# Neural-network predictions for materials that may not exist

Crystal & Symmetry & System & Theory & Remark & Result \\
\hline
InxGa1−xP (x = 0.875)/AlAs heterostructure grown on GaAs(001) & - & - & ML-HSE06+SOC & this method failed a lab check & electron barrier from the first layer into the second 0.27 eV \\
amorphous germanium-tellurium-selenium (26 at.% Ge, 26 at.% Te and 48 at.% Se) & - & - & ML-r²SCAN with HSE06's shift & a learned potential made the glass; this method failed a lab check & predicted Tauc gap 1.16 eV \\
amorphous Si31.2La5.1O51N12.7 & - & - & ML-hybrid DFT (HSE06) & a learned potential made the glass & predicted gap with tail states 4.69 eV \\
tantalum-nickel-phosphorus glass (38 at.% Ta, 32 at.% Ni and 30 at.% P) & - & - & ML-DFT (r2SCAN) & a learned potential made the glass & density 11.51 g/cm³ \\
V3Sb/SiGe(110) interface & - & - & ML-r²SCAN with HSE06 band edges & this method failed a lab check & electron barrier 0.62 eV \\
tetragonal Ba4P2Se & I41/amd & N(Se), in the growth limit that most favours this defect & ML-r²SCAN with HSE06 band edges & further charges may be stable & formation energy with Fermi level in mid gap 1.94 eV \\
hexagonal iron (Fe) & P63/mmc & dilute Hf solute & ML-DFT (r2SCAN) & - & heat of solution from its element 0.13 eV \\
BaGa4O7 & Pmn21 & Mg on Ga's site & ML-r²SCAN with HSE06 band edges & further charges may be stable & transition level above valence band (0/-1) 1.27 eV \\
gold (Au) & - & dilute Sn solute & ML-DFT (r2SCAN) & - & heat of solution from its element 0.10 eV \\
monoclinic Cl2FHo & C2/c & (1 0 -1) face & ML-r²SCAN+rVV10 & - & surface energy 0.37 J/m2 \\
2L-FeCl2 & - & - & ML-r²SCAN+rVV10 & this method failed a lab check & work of separation 0.207 J/m² \\
CuAu(101) on top of Hf-ended SrHfO3(101) (orthorhombic perovskite type) & - & - & ML-r²SCAN+rVV10 & this method failed a lab check & work of separation 1.19 J/m² \\
CaSnF6 & P312 & - & ML-DFT (r2SCAN) & - & predicted band gap 6.67 eV \\
monoclinic lithium aluminum oxide (Li4Al2O5) & P21/c & - & ML-DFT (r2SCAN) & - & bulk modulus 88 GPa \\
rhodium metal (Rh) & - & dilute Al solute & ML-DFT (r2SCAN) & - & heat of solution from its element -2.01 eV \\
orthorhombic lithium sulfide (Li2S5) & Cmcm & - & ML-hybrid DFT (HSE06) & - & predicted band gap 1.96 eV \\